Machine-learning estimates, not calculations

According to surrogate r2SCAN+rVV10, I4/mmm In(110) on P63/mmc MoS2(0001) (remark: this method failed a lab check: work of separation) has a work of interfacial separation of 0.41 J/m². According to surrogate r2SCAN+rVV10, R-3m PtCoO2(0001) on Pm-3m ThTe(111) has a work of interfacial separation of 5.28 J/m². At the surrogate r2SCAN+rVV10 level, the tetragonal W5Si3(101)/fcc Co(111) interface shows a work of interfacial separation of 4.53 J/m². According to surrogate r2SCAN+rVV10, the tetragonal V3B2(110)/hexagonal Sc5Si3(10-10) interface has a work of interfacial separation of 4.69 J/m². According to surrogate r2SCAN+rVV10, Pm-3m ErMg(111) on P63/mmc Ti2InN(0001) has a work of interfacial separation of 3.3 J/m². According to surrogate r2SCAN+rVV10, the hexagonal NbSe2(0001)/hexagonal YCu5(0001) interface has a work of interfacial separation of 2.04 J/m². According to surrogate r2SCAN+rVV10, Fm-3m Co2MnAl(111) on P63/mmc MoSe2(0001) (remark: this method failed a lab check: work of separation) has a work of interfacial separation of 1.41 J/m². At the surrogate r2SCAN+rVV10 level, the hexagonal Pt2Si3(0001)/antifluorite Rh2P(111) interface shows a work of interfacial separation of 3.57 J/m². At the surrogate r2SCAN+rVV10 level, the rhombohedral Ti5Al2C3(0001)/tetragonal Th2N2Te(103) interface (remark: this method failed a lab check: work of separation) shows a work of interfacial separation of 2.29 J/m². According to surrogate r2SCAN+rVV10, the rock-salt KF(100)/tetragonal ZrO2(001) interface has a work of interfacial separation of 0.44 J/m². According to surrogate r2SCAN+rVV10, R-3m HgIn(10-14) on P42/nmc ZrO2(101) (remark: this method failed a lab check: work of separation) has a work of interfacial separation of 0.59 J/m². At the surrogate r2SCAN+rVV10 level, the C15 NdMg2(111)/fcc Rh(111) interface shows a work of interfacial separation of 3.86 J/m².